Machine-learning estimates, not calculations

compound	functional	remark	work of separation [J/m²]
Ti(0001) on V-ended V3Si(001) (A15 structure)	estimated r2SCAN+rVV10	this method has passed no lab check, and failed one on pairs that react	4.44
orthorhombic YGe3(010) covered by cubic FeCo(110)	estimated r2SCAN+rVV10	-	3.89
hexagonal YCu5(10-10) covered by tetragonal VNi3(101)	estimated r2SCAN+rVV10	-	4.09
Nb(110) on InTaO4(−111) (wolframite structure)	estimated r2SCAN+rVV10	this method failed a lab check: a work of adhesion's change between two substrates	2.59